Rough figures, taken from calculations and perturbed at random

* 4H-silicon carbide in P6_3mc, No. 186, carbon monovacancy adjacent to vanadium replacing silicon: approximate DFT-HSE06 binding energy (positive if they attract) (Fermi level at mid-gap) 2.18 eV
* monoclinic HfO2, Nb on Hf's site next to a vacancy of O: approximate HSE06 energy lowering upon pairing, Nb_Hf(-1) + v_O(-1) → Nb_Hf–v_O(-2) -0.1 eV
* crystalline InGaZnO4, with Ga and Zn ordered in rows, Al on Ga's site next to Al on Zn's site: approximate HSE06 defect-pair binding energy for Al_Ga(0) + Al_Zn(+1) → Al_Ga–Al_Zn(+1) -0.02 eV
* diamond, complex of B on the C site and B in place of one C atom: approximate HSE06 pair binding energy (B_C(-1) + B_C(-1) + 2 h⁺ → B_C–B_C(0)) 1.75 eV
* monoclinic ZrO2, Al substituting for Zr next to Sc in place of one Zr atom: approximate HSE06 binding energy for Al_Zr(-1) + Sc_Zr(-1) → Al_Zr–Sc_Zr(-2) -0.07 eV
* cubic In2O3, Ge replacing an In atom next to substitutional Zr on the In sublattice: approximate HSE06 binding energy (positive if they attract) (between neutral defects) -0.93 eV
* Hf0.5Zr0.5O2 in hafnia's polar orthorhombic form, with Hf and Zr in alternate (001) planes, Sr on Hf's site next to interstitial H: approximate HSE06 binding energy (positive if they attract) (Sr_Hf(-2) + H_i(+1) → Sr_Hf–H_i(-1)) 0.22 eV
* bixbyite Y2O3, nearest-neighbor pair of F on the O site and substitutional Ca on the Y sublattice: approximate HSE06 (remark: a level of Ca_Y–F_O(-1) may be missing) complex binding energy, Ca_Y(-1) + F_O(0) → Ca_Y–F_O(-1) -0.1 eV
* A-type La2O3, vacant La site beside Al at a La site: approximate HSE06 (remark: the host may rearrange around Al_La–v_La(0); Al_La–v_La can rearrange into a lower defect; the host may rearrange around v_La(0)) neutral-state association energy 0.99 eV
* α-Al2O3, interstitial H next to interstitial O: approximate HSE06 fixed-charge binding energy (q = +2) -0.79 eV
* hexagonal GaN, Ga vacancy next to the F_N substitutional defect: approximate HSE06 binding energy (positive if they attract) (between neutral defects) 5.7 eV
* beta-Si3N4 in P63/m, nearest-neighbor pair of Ti replacing a Si atom and Ge substituting for Si: approximate HSE06 pair binding energy at total charge 0 -0.49 eV